Estimated by a model fitted to DFT

ML-predicted r²SCAN+rVV10 gives a Li(110) (Im$\bar{3}$m)/MoN(10$\bar{1}$1) (P6$_{3}$mc) stack a work of separation W$_{sep}$ of 2.46 J/m^2.
ML-predicted r²SCAN+rVV10 gives C2/c Pd5B2(100) on Fm-3m CeO2(110) (remark: this method failed a lab check: work of separation) a work of separation W$_{sep}$ of 1.42 J/m^2.
ML-predicted r²SCAN+rVV10 gives a HfRu(110) (Pm$\bar{3}$m)/LaCuO$_{3}$(11$\bar{2}$0) (R$\bar{3}$c) stack a work of separation W$_{sep}$ of 5.27 J/m^2.
ML-predicted r²SCAN+rVV10 gives a ScB$_{12}$(110) (Fm$\bar{3}$m)/HfZrO$_{4}$(001) (P2$_{1}$) [ferroelectric hafnia (100)] stack (remark: this method failed a lab check: work of separation) a work of separation W$_{sep}$ of 2.51 J/m^2.
ML-predicted r²SCAN+rVV10 gives P63/mmc Co(10-10) on P4/mmm MnPt(001) a work of separation W$_{sep}$ of 4.26 J/m^2.
ML-predicted r²SCAN+rVV10 predicts that a SiO$_{2}$(10$\bar{1}$0) (P3$_{2}$21)/Ge$_{2}$ON$_{2}$(110) (Cmc2$_{1}$) stack has a work of separation W$_{sep}$ of 3.31 J/m^2.
ML-predicted r²SCAN+rVV10 predicts that a Cu$_{6}$Sn$_{5}$(100) (C2/c)/RbTmO$_{2}$(10$\bar{1}$4) (R$\bar{3}$m) stack (remark: this method failed a lab check: work of separation) has a work of separation W$_{sep}$ of 0.92 J/m^2.
ML-predicted r²SCAN+rVV10 gives a NaTmS$_{2}$(10$\bar{1}$4) (R$\bar{3}$m)/SnO(001) (P4/nmm) stack a work of separation W$_{sep}$ of 0.5 J/m^2.
ML-predicted r²SCAN+rVV10 gives a W(100) (Pm$\bar{3}$n)/PdGa(100) (P2$_{1}$3) stack a work of separation W$_{sep}$ of 4.2 J/m^2.
ML-predicted r²SCAN+rVV10 predicts that Pnma IrGe(101) on Cmcm TiSi2(001) has a work of separation W$_{sep}$ of 3.28 J/m^2.
ML-predicted r²SCAN+rVV10 predicts that a Rb$_{2}$S$_{3}$(010) (Cmc2$_{1}$)/Ca$_{4}$Sb$_{2}$O(001) (I4/mmm) stack has a work of separation W$_{sep}$ of 0.41 J/m^2.
ML-predicted r²SCAN+rVV10 predicts that a Bi$_{2}$Sn$_{2}$O$_{7}$(110) (Fd$\bar{3}$m)/LaAlO$_{3}$(10$\bar{1}$4) (R$\bar{3}$c) stack has a work of separation W$_{sep}$ of 1.29 J/m^2.